Approximate values from a learned model for materials that may not exist (not simulated directly).

crystal, symmetry, case, method, remark, result
"non-crystalline magnesium silicon scandium oxynitride (Si/(Mg+Si+Sc) = 0.36, Sc/(Mg+Si+Sc) = 0.2, N/(N+O) = 0.21)", -, -, ML-r2SCAN, a learned potential made the glass, formation energy -2.65 eV atom⁻¹
amorphous Ta0.8Zr0.2O2.4–GaN interface, -, -, ML-r2SCAN with hybrid band edges, a learned potential made the glass; this method failed a lab check, conduction-edge offset (Ta0.8Zr0.2O2.4 relative to GaN) 1.29 eV
Mg3Te2Se, Cc, "(010) slab, from the bulk band edges", ML-HSE06, -, ionisation energy 6.47 eV
PdCu3–AlN(000-1) interface, -, -, ML-r2SCAN with HSE06 band edges, this method failed a lab check, electron injection barrier 3.76 eV
InClF2, P42/mnm, -, ML-r2SCAN, -, effective hole mass 2.37 mₑ
Tl4Sn, P2, "neutral Sn monovacancy (V_Sn), tin-rich environment", ML-r2SCAN, -, E_form 0.52 eV
Sr3Ca3SnOsO12, R3m, -, ML-PBEsol+U, -, static dielectric constant κ 22.9
ordered Ba0.5Ca0.5Nb2O6, P4/mmm, "(112) slab, from the bulk band edges", ML-HSE06, -, ionisation energy 7.55 eV